These calculated values have been blurred a little, so none is exact

approximate HSE06 gives the V_O defect as a nearest neighbour of Al occupying one Hf site in m-HfO2 a (+1/0) level measured from the valence band maximum of 4.49 eV.
approximate HSE06 predicts that N on O's site next to Zn on Al's site in α-Al2O3 (R-3c) has a ε(0/-1) above the valence band maximum of 2.5 eV.